Learned estimates of DFT results for known or invented materials:

When the Ga–Pd antisite pair in CaPd₂Ga (Fm3̄m, cubic) (charge: 0) is calculated with ML-r²SCAN, the swap energy ΔE_swap for two nearby atoms is 0.85 eV. We ran ML-r²SCAN+rVV10 on cubic CdS(110) covered by CuAu(001), fit 2 (remark: this method failed a lab check) and found that its separation work is 1.60 J/m². We ran ML-r²SCAN+rVV10 on Ba12Sr8Bi5As10 (I-42d) and found that its estimated band gap is 0.00 eV. When ZnHg₂S₃ (Cc, monoclinic) is calculated with ML-HSE06 with spin-orbit coupling where it matters, averaged at 300 K, over all directions, the avg. mh* at the HSE06 level is 0.80 m_0. We ran ML-r²SCAN+rVV10 on SiBON glass (24.8 at.% Si, 17.2 at.% B, 23.2 at.% O and 34.8 at.% N) (remark: a learned potential made the glass) and found that its tensile modulus is 140 GPa. When RbCl(100) on a tetragonal ZrO₂(100) substrate, fit 3 is calculated with ML-r²SCAN+rVV10 with HSE06 band edges, the valence-band offset (film minus the substrate) is -0.74 eV. We ran ML-r²SCAN+rVV10 on HfAlZn2Cd2CuS12 (P-1) and found that its bulk modulus is 50.3 GPa. When Li on F's site in CsLiUF8 (I-4) (in the growth that favours it most) is calculated with ML-r²SCAN with HSE06 band edges (remark: further charges may be stable), the formation energy with the Fermi level at midgap is -0.17 eV. We ran ML-r²SCAN+rVV10 on a learned potential's paths on H diffusing interstitially in AgClO₄·H₂O (Pbca, orthorhombic) (ion charge: 2, path: the easiest) and found that its activation energy for migration is 0.35 eV. We ran ML-HSE06 on an Al dopant on a Mg site in Mg₁₄Cd₂Mo₇AsSe₂₁F₃ (P1, triclinic) (remark: further charges may be stable) and found that its donor level (1+/0) above Ev is 1.44 eV. When Rb₂NaPaTe₂S₂ (P4̄2m, tetragonal) is calculated with ML-r²SCAN+rVV10, the electron effective mass is 9.6 m_0. We ran ML-r²SCAN+rVV10 on Sr₃Sn₂S₅ (P1, triclinic) and found that its bulk modulus is 40.8 GPa. When the (101̄1) Tl₂PbTe₂ surface (R3̄m, rhombohedral) (from the bulk band edges) is calculated with ML-HSE06, the E_vac − E_VBM is 4.26 eV. When Te-Se-As glass (14 at.% Se and 10 at.% As, balance Te) is calculated with an ML model of a learned potential, the ρ_mass is 5.54 g/cm^3. When F on S's site in Rb2Rh3S4 (Fmmm) is calculated with ML-r²SCAN+rVV10 with HSE06 band edges (remark: further charges may be stable), the donor level (1+/0) above Ev is 0.79 eV. When the (110) La₈Ir₄Pd surface (C2/m, monoclinic) is calculated with ML-r²SCAN, the surface energy σ is 0.72 J/m². We ran ML-r²SCAN on a dilute solid solution of copper in beta-Hf and found that its heat of solution with respect to the pure elemental solute is 0.52 eV. We ran ML-HSE06 with spin–orbit coupling on the In₀.₆₂₅Ga₀.₃₇₅Sb/In₀.₂₅Al₀.₇₅Sb interface on AlP₀.₀₆₂₅Sb₀.₉₃₇₅(001) (remark: this method failed a lab check) and found that its conduction-band offset (second layer minus the first layer) is 0.64 eV. When SrCuAlSi2S7 (P31) is calculated with ML-r²SCAN, the shear modulus is 21.6 GPa. When HgPZn (P2₁/c, monoclinic) (at 300 kelvin) is calculated with ML-r²SCAN, the isotopically pure lattice thermal conductivity is 1.38 W m⁻¹ K⁻¹. We ran ML-r²SCAN on Np₂H₂SeS (P3̄m1, trigonal) and found that its hole mass is 5.0 m_0. We ran ML-r²SCAN on Cs2Ca3F8 (C2/m) and found that its estimated band gap is 6.83 eV. We ran ML-r²SCAN+rVV10 on Ir(111) on TiAl-ended Ti3AlN(111) (antiperovskite structure) (remark: this method failed a lab check) and found that its ideal work of separation (W_sep) is 6.21 J/m². When V2Ga3Fe11Co24 (Pm-3m) is calculated with ML-r²SCAN, the estimated band gap is 0.00 eV. We ran ML-r²SCAN on InGaO₃ (I222, orthorhombic) (remark: without LO-TO splitting) and found that its highest phonon wavenumber at q = 0 (without LO–TO splitting) is 696 cm⁻¹. We ran ML-r²SCAN+rVV10 with HSE06 band edges on hexagonal GaN(101̄0) on a PbSe(100) substrate and found that its valence-band offset (film minus the substrate) is -1.58 eV. When Br on Se's site in Cu2HgGeSeS3 (Cm) is calculated with ML-DD-RSH-CAM (remark: further charges may be stable), the acceptor level (0/1-) above Ev is 1.50 eV. We ran ML-r²SCAN+rVV10 on Si-C-W-H glass (31 at.% C, 20 at.% W and 15 at.% H, balance Si, 2.088 g/cc) (remark: a learned potential made the glass) and found that its formation energy per atom is 0.24 eV/atom. We ran ML-r²SCAN with hybrid band edges on 4H-SiC with an a-Al₀.₉Y₀.₁O₁.₅ overlayer (remark: a learned potential made the glass; this method failed a lab check) and found that its electron injection barrier is 0.93 eV. We ran ML-r²SCAN with HSE06 band edges on a S dopant on a N site in Be₄SnN₁₀ (R3m, rhombohedral) (remark: further charges may be stable) and found that its donor level (1+/0) above Ev is 1.43 eV. We ran ML-PBEsol on La₂Y₃Ga₂PRh₃ (Amm2, orthorhombic) and found that its electrical resistivity at 300 K is 112 μΩ-cm. When BaBi₃Fe₃ZrO₁₂ (R3, rhombohedral) is calculated with ML-HSE06, the electronic dielectric constant is 5.62.